Surrogate-model predictions

ML-r2SCAN run on GaN, Zn_Ga with a neighbouring V_Ga in charge state -3, wurtzite finished: hopping barrier for long-range diffusion = 2.23 eV
surrogate HSE06 run on Sc2O3 in Ia-3, +1 state of the interstitial As atom, bixbyite finished: rate-limiting migration barrier = 1.31 eV
estimated r2SCAN run on SiC in P63mc, migration of interstitial Ni, 4H, charge +2 finished: energy barrier for diffusion (excluding formation) = 2.39 eV
surrogate HSE06 run on SiGe, ordered as zinc blende (the real alloy is random), 1NN complex of a single Cu atom replacing Ge with the C_Si substitutional defect (remark: shallow levels aren't counted) finished: ε(-1/-2) referenced to the valence band edge = 0.72 eV
ML-estimated HSE06 run on HfO2 in Pca21, single S atom replacing O in the first coordination shell of Si occupying one Hf site (remark: shallow levels aren't counted) finished: position of the -2/-3 level above the VBM = 6.04 eV
surrogate HSE06 run on wurtzite AlN in P63mc, Ca_Al substitutional defect as a nearest neighbour of an extra Al atom between lattice sites (remark: shallow levels aren't counted) finished: 0/-2 level below the conduction band minimum = 0.04 eV
estimated HSE06 run on bixbyite In2O3, Cr_i-O_i complex (remark: shallow levels aren't counted) finished: thermodynamic +3/+1 level above the valence band = 1.09 eV
estimated HSE06 run on α-SnO in P4/nmm, interstitial Co next to interstitial Na finished: defect-pair binding energy for Co_i(+2) + Na_i(+1) → Co_i–Na_i(+3) = -0.35 eV
ML-estimated HSE06 run on cuprite Cu2O, Cr at an interstitial site paired with a single O atom replacing Cu at nearest-neighbour distance (remark: shallow levels aren't counted) finished: ε(+1/0) above the valence band maximum = 1.34 eV
ML-estimated HSE06 run on alpha-Al2O3, Mg on Al's site next to interstitial Co finished: pair binding energy at total charge 0 = 0.65 eV
ML-estimated HSE06 run on 2H-MoS2, Ti on Mo's site next to W on Mo's site finished: pair binding energy at total charge -1 = -0.1 eV
ML-estimated HSE06 run on InGaZnO4 in P2/m, substitutional As on the Zn site immediately neighbouring one O atom in an interstitial position, an ordered alloy (remark: shallow levels aren't counted) finished: thermodynamic charge transition level (0/-1) from the valence band = 2.79 eV
ML-HSE06 run on GeO2, Ca_Ge with a neighbouring V_Ge with charge -6, rutile finished: migration barrier = 2.47 eV
estimated HSE06 run on zircon, ZrSiO4, As_O substitution next to an O_i interstitial finished: energy gain upon As_O(+1) + O_i(0) → As_O–O_i(+1) = 3.31 eV
ML-predicted HSE06 run on diamond cubic Si, complex of an interstitial Li atom and one Cl atom in an interstitial position at nearest-neighbour separation (remark: shallow levels aren't counted) finished: E(+1/0) − E_VBM = 0.82 eV
ML-estimated HSE06 run on zinc-blende InP, complex of the V_In defect and Ga on the P sublattice at nearest-neighbour separation finished: pair binding energy (Ga_P(+2) + v_In(0) + h⁺ → Ga_P–v_In(+3)) = 3.63 eV
surrogate HSE06 run on m-ZrO2, nearest-neighbour configuration of the Mo_Zr substitutional defect and Sr on the Zr sublattice finished: defect-pair binding energy for Mo_Zr(+1) + Sr_Zr(-2) → Mo_Zr–Sr_Zr(-1) = 0.61 eV
ML-HSE06 run on sinoite (Si2N2O), O substituting for N with Te at a site normally held by O as its nearest neighbour (remark: shallow levels aren't counted) finished: transition level for +1/-1 relative to the VBM = 4.24 eV
surrogate HSE06 run on CuAu-type InGaAs2, Cu_Ga-Mn_In pair, an ordered alloy (remark: shallow levels aren't counted) finished: transition level above valence band (0/-1) = 0.13 eV
surrogate r2SCAN run on La2O3, Ba_La–V_La complex with charge -4, hexagonal finished: rate-limiting migration barrier = 2.03 eV
surrogate HSE06 run on cubic BN, substitutional S on the N sublattice next to Se substituting for N finished: binding energy associated with S_N(+1) + Se_N(-1) → S_N–Se_N(0) = 0.77 eV
ML-predicted HSE06 run on zinc-blende GaAs in F-43m, Te_As-Ti_Ga pair (remark: shallow levels aren't counted) finished: energy of the +2/+1 transition above the valence band top = 0.21 eV
ML-predicted r2SCAN run on bcc Nb, As on Nb moving with a neighbouring V_Nb finished: migration energy = 1.09 eV
ML-estimated HSE06 run on zinc-blende GaP, Li_Ga-Zn_Ga complex finished: pair binding energy for a Fermi level at mid-gap = -0.72 eV